Calculated results with some random noise added

{"formula": "zircon-type HfSiO4", "case": "La substituting for Hf paired with the O vacancy", "xc": "approximate HSE06", "binding energy (positive if they attract) (La_Hf(0) + v_O(+2) → La_Hf–v_O(+2)) [eV]": 1.13}
{"formula": "CaF2", "sg": "Fm-3m", "case": "Na on Ca's site next to interstitial F", "xc": "approximate HSE06", "remark": "the host may rearrange around F_i(+1)", "binding energy with the Fermi level at the host's own trapped hole's level [eV]": 0.5}
{"formula": "wurtzite ZnO", "sg": "P63mc", "case": "S on O's site next to Si on Zn's site", "xc": "approximate HSE06", "binding energy with pair and constituents neutral [eV]": -0.71}
{"formula": "β-Si3N4", "case": "Ge on the Si site paired with P replacing a Si atom", "xc": "approximate HSE06", "binding energy (positive if they attract) (Fermi level at the valence band's top) [eV]": -0.03}
{"formula": "4H-SiC", "sg": "P63mc", "case": "O on C's site next to interstitial N", "xc": "approximate HSE06", "remark": "O_C–N_i(+1) can rearrange into a lower defect; O_C–N_i can rearrange into a lower defect; N_i can rearrange into a lower defect", "association energy for O_C(+2) + N_i(-1) → O_C–N_i(+1) [eV]": 2.76}
{"formula": "α-quartz SiO2", "case": "Ga on Si's site next to Ga on Si's site", "xc": "approximate HSE06", "binding energy of the -1 complex [eV]": 0.55}
{"formula": "monoclinic HfO2", "case": "S on O's site next to interstitial Li", "xc": "approximate HSE06", "remark": "S_O–Li_i(+5) may not be converged; a level of S_O–Li_i may be missing", "binding energy (attraction positive) for S_O(+4) + Li_i(+1) → S_O–Li_i(+5) [eV]": -0.42}
{"formula": "zinc-blende GaAs", "case": "substitutional In on the Ga site and Zn on the Ga sublattice on neighbouring sites", "xc": "approximate HSE06", "binding energy (positive if they attract) (between neutral defects) [eV]": 0.18}
{"formula": "rock-salt MgO", "case": "single Mg vacancy directly beside B substituting for Mg", "xc": "approximate HSE06", "pair binding energy for a Fermi level at mid-gap [eV]": 1.86}
{"formula": "wurtzite AlN", "case": "complex of an extra N atom between lattice sites and Hf occupying one Al site at nearest-neighbour separation", "xc": "approximate HSE06", "binding energy in the neutral charge state [eV]": 4.49}
{"formula": "tetragonal GeO2", "case": "substitutional N on the O sublattice paired with N replacing an O atom", "xc": "approximate HSE06", "charge-conserving binding energy for N_O(0) + N_O(0) → N_O–N_O(0) [eV]": 0.02}
{"formula": "α-Ge", "case": "N on Ge's site next to Si on Ge's site", "xc": "approximate HSE06", "energy gain upon N_Ge(-1) + Si_Ge(0) → N_Ge–Si_Ge(-1) [eV]": 0.44}